Estimates from a network trained on simulations for possibly hypothetical materials (not first-principles results).

ML-r2SCAN run on GaVS4 in C2/m finished: hydrostatic bulk modulus = 37 GPa
ML-r2SCAN run on NiCo3Sn6Te6 in R-3, #148 finished: resistivity times mean free path along best axis = 51 ×10⁻¹⁶ Ω m²
ML-r2SCAN shifted to the HSE06 gap run on Sr3Al2HfO8 in P-3m1, #164 finished: refractive index at 589 nm (across c) = 1.8
ML-r2SCAN+rVV10 run on Cmc21 WP2(010) on P42/mnm SnO2(100) finished: interface dipole = -1.1 eV
ML-r2SCAN run on Ti2Rh2Ge in P4/mbm finished: absorption of a small sphere in water (700 to 1350 nm) = 3.4 μm²/μm³
ML-r2SCAN run on Ca3ZnBiB3O10 in P212121 finished: formation energy with spin-orbit coupling = -2.7 eV/atom
ML-r2SCAN run on Cu5Rh4V in P4/mmm, #123 finished: width of hyperbolic range = 0.00 eV
ML-r2SCAN run on RhV7In3 in Cm, #8 finished: plasmonic quality −ε1/ε2 at 633 nm = 0.0
ML-r2SCAN run on YTiSnC in P6_3mc, #186 finished: cohesive energy with spin-orbit coupling = 5.6 eV/atom
ML-r2SCAN + SOC run on CsLu(NH2)4 in C2/c, #15 finished: valence spin splitting = 0.0 meV
ML-r2SCAN run on HfCrZr4 in Cm, #8 finished: highest plasma frequency = 2.6 eV
ML-r2SCAN + SOC run on Ba8H2As4O in I4/mmm, #139 finished: valence spin splitting = 0.0 meV
ML-r2SCAN+rVV10 run on KTe7Mo2Pb3 in R-3m, #166 finished: cohesive energy = 3.4 eV/atom
ML-r2SCAN+rVV10 run on amorphous (SiO2)0.807(Na2O)0.074(Al2O3)0.062(MgO)0.057 (remark: a learned potential made the glass) finished: mean coordination of the cations = 4.2
ML-r2SCAN shifted to the HSE06 gap run on MoO2(GeO3) in Cc finished: predicted onset above band gap = 0.22 eV
ML-r2SCAN+rVV10 run on InTe4PbO in I4/mmm, #139 finished: Young's modulus = 48 GPa
ML-r2SCAN+rVV10 run on Sc(NH3)Cl3 in P-1, #2 finished: predicted band gap with spin-orbit coupling = 4.2 eV
ML-HSE06 run on MgBeCu2Si5O15 in P1, #1, (011)-oriented surface, from the bulk band edges finished: electron affinity = 6.5 eV
ML-r2SCAN+U run on RbRaVF6 in P-1, #2 finished: predicted least direct gap = 1.9 eV
ML-r2SCAN+rVV10 run on amorphous La0.78Lu0.22O0.75N0.5 (remark: a learned potential made the glass) finished: mean coordination of the cations = 5.4
ML-r2SCAN run on Ba4O(BO3)(PO4) in P21/c finished: cohesive energy with spin-orbit coupling = 5.9 eV/atom
ML-r2SCAN+rVV10 run on In27Sc25O in P1 finished: Young's modulus = 96 GPa
ML-r2SCAN+U shifted to the HSE06 gap run on SrMn2GeSi2O10 in P2_1/m, #11 finished: onset of direct absorption at 1 per μm = 3.3 eV
ML-r2SCAN+rVV10 run on ZrSnSeS3 in Cmc2_1, #36, temp. 300 K finished: heat capacity weighted anharmonic linewidth percent of frequency = 2.2